Surrogate-model predictions

With ML-predicted HSE06, we obtain for the Be interstitial paired with a C-on-Hf substitution in monoclinic HfO<sub>2</sub> (P2<sub>1</sub>/c, No. 14) a binding energy (positive if they attract) (C_Hf(-2) + Be_i(0) → C_Hf–Be_i(-2)) of 3.54 eV.